Approximate values from a learned model for possibly hypothetical materials

C7H12BrNS6 (P-1); ML-r²SCAN with spin–orbit coupling; spin-splitting energy ΔE (VB): 0.0 meV
CaScPd2Ga2 (P-3m1); ML-DFT (r2SCAN) (remark: probably metallic, and in good metals electrons carry most of the heat); minimum lattice thermal conductivity: 0.66 W m-1 K-1
Pt5Ge2 (Cmmm); ML-DFT (r2SCAN); E_coh per atom: 5.5 eV per atom
Er2Al3Si2 (C2/m); ML-DFT (r2SCAN); Young's modulus: 176 GPa
Cs3K9Rb6As2P4 (P-1); ML-r²SCAN+rVV10 shifted to the HSE06 gap; birefringence Δn at 589 nm: 0.3
NiZr2Pd9 (P4/mmm); ML-DFT (r2SCAN); spectral width of the hyperbolic regime: 0.00 eV
NaCaAlH6 (F-43m); ML-r²SCAN with spin–orbit coupling; spin-splitting energy ΔE (VB): 0.0 meV
Tb3CuSiS7 (P63); ML-DFT (r2SCAN); VB1–VB2 splitting in the spin channel of the VBM: 0.01 eV
Rb6CrF12 (P-1); ML-DFT (r2SCAN); predicted minimum vertical gap between the valence and conduction bands: 0.3 eV
C12H8O4N2 (C2/c); ML-r²SCAN+rVV10 shifted to the HSE06 gap; threshold energy for direct absorption of 1 per micrometer: 3.3 eV
Ba6Rh5P (Cmmm); ML-DFT (r2SCAN); electronic density of states N(EF) with SO coupling: 0.49 per eV per atom
AgCd2AlSe4 (I-42m); ML-r²SCAN+rVV10 and r²SCAN; maximum thickness-shear electromechanical coupling coefficient k²: 4 %
Ba3P2O6 (P-1), (01-1)-oriented surface, from the bulk band edges; ML-hybrid DFT (HSE06); electron affinity: 0.2 eV
La2CuIn3 (C2/m); ML-DFT (r2SCAN); mass density: 7.1 g/cm^3
AgCuAu2O6 (Cmmm); ML-DFT (r2SCAN); volume-normalized absorption cross section of a small nanosphere in water (400–700 nm): 18 μm²/μm³
Na7O2I2Cl (I4/mmm); ML-DFT (r2SCAN); energy separation ΔE to the next valence band: 0.00 eV
Y3In3CuPd2 (P63mc); ML-DFT (r2SCAN); elastic stiffness constant C33: 117 GPa
La2Ni2Pd (Cmmm); ML-DFT (r2SCAN); magnetization M: 0.00 μB/atom
K2OsOCl5 (Pnma); ML-DFT (r2SCAN); elastic stiffness constant C66: 10 GPa
V3NbCr4 (Pmmm); ML-DFT (r2SCAN); average sound speed v_avg: 3.2 km/s
AlAsSb (75% Sb)/Cd0.6875Mg0.3125Se0.875Te0.125 heterostructure (substrate: AlSb(001)); ML-HSE06 with spin–orbit coupling; predicted band gap of AlAs0.25Sb0.75: 1.3 eV
In4FeNiTe4Se4 (I-4); ML-r²SCAN+rVV10 and r²SCAN; averaged LO-phonon energy ELO: 20 meV
Hg2PCl2 (C2/m); ML-r²SCAN and r²SCAN+rVV10; refractive index n: 2.5
NbRuB (Pmma); ML-r²SCAN+rVV10; density of states at the Fermi level: 0.52 per eV per atom
Fr2CsYF6 (Fm-3m); ML-r²SCAN shifted to the HSE06 gap; νd: 82
Ni2Bi6Pt3 (P-3m1); ML-DFT (r2SCAN); ε″ (interband, 0.5 eV): 101
Sr2TiSnO6 (Fm-3m); ML-DFT (r2SCAN); linear birefringence: 0.00
CsKLi2La4Br16 (Cmcm); ML-r²SCAN+rVV10 shifted to the HSE06 gap; νd: 27
C8H12Br2Pd (C2/c); ML-r²SCAN with spin–orbit coupling; coefficient α of the SOC-induced valence-band spin splitting: 0.000 eV Å
KSr5GdZn3Mo5O21 (P21); ML-DFT (r2SCAN); atomic volume: 12 Å³ per atom
Ca2Ni2Mg3 (C2/m); ML-DFT (r2SCAN); E_coh per atom: 2.8 eV per atom
AgCrSnSe4 (Imma); ML-DFT (r2SCAN); VB1–VB2 splitting in the spin channel of the VBM: 0.01 eV